- C20H16MnN6O10 in P-1: ML-r²SCAN+rVV10 shifted to the HSE06 gap Abbe number 22.1
- Ba2Sr3La3Bi2Se10F5 in P4/nmm: ML-r²SCAN+rVV10 shifted to the HSE06 gap Abbe number 6.9
- KZr2(AsO4)3 in R-3c: ML-r²SCAN shifted to the HSE06 gap Abbe number 44.4
- SrGa2O4 (strontium gallate) in C2/c: ML-r²SCAN shifted to the HSE06 gap Abbe number 42.5
- ZnCr3O(PO4)3 in P21/m: ML-r²SCAN+U shifted to the HSE06 gap Abbe number 35.3
- C11H9F2N3O5 in P-1: ML-r²SCAN+rVV10 shifted to the HSE06 gap Abbe number 19.3
- Cu(NH3)2Cl2 in Cmcm: ML-r²SCAN+U+rVV10 shifted to the HSE06 gap Abbe number 21.5
- Li2YIO6 in P2_1/c: ML-r²SCAN shifted to the HSE06 gap Abbe number 45.5
- zircon-type terbium arsenate: ML-r²SCAN shifted to the HSE06 gap Abbe number 57.7
- Ra3Ga2O5F2 in I4/mmm: ML-r²SCAN shifted to the HSE06 gap Abbe number 33.7
- KTlNiF4 in I4mm: ML-r²SCAN shifted to the HSE06 gap Abbe number 33.1
- Ca12Mg8Te10Se5S5 in P2/m: ML-r²SCAN+rVV10 shifted to the HSE06 gap Abbe number 13.2
- Cs2SnW3O12 in C2: ML-r²SCAN shifted to the HSE06 gap Abbe number 24.9
- BaCu(SiO3)F2 in Pbcm: ML-r²SCAN shifted to the HSE06 gap Abbe number 48.6
- BaNiCaMoO6 in F-43m: ML-r²SCAN shifted to the HSE06 gap Abbe number 14.9
- CsHfIO6 in P312: ML-r²SCAN shifted to the HSE06 gap Abbe number 39.3
- NaAgB2S7 in P3m1: ML-r²SCAN shifted to the HSE06 gap Abbe number 13.3
- KH2PO4 (potassium dihydrogen phosphate) in Imm2: ML-r²SCAN shifted to the HSE06 gap Abbe number 88
- C18H20O8P2Pb in C2: ML-r²SCAN+rVV10 shifted to the HSE06 gap Abbe number 31.7
- HgCu(CO3)F2 in P63/m: ML-r²SCAN shifted to the HSE06 gap Abbe number 32.9
- C8H18BBr2NO2 in P-1: ML-r²SCAN shifted to the HSE06 gap Abbe number 49.7
- B16H20P8O8Zn in P-1: ML-r²SCAN+rVV10 shifted to the HSE06 gap Abbe number 30.6
- Cs4Cu3PbI4F4 in Pnma: ML-r²SCAN+rVV10 shifted to the HSE06 gap Abbe number 15.7
- S6H9FeBr3P in P2_1/c: ML-r²SCAN+rVV10 shifted to the HSE06 gap Abbe number 8.9